## Ag4Mg5Zn (P4/mmm)
ML-DFT (r2SCAN) results
fraction of incident sunlight absorbed by an opaque specimen: 17.9 %

## B7Hf3Mn3Ti2 (Pc)
ML-DFT (r2SCAN) results
fraction of incident sunlight absorbed by an opaque specimen: 47.7 %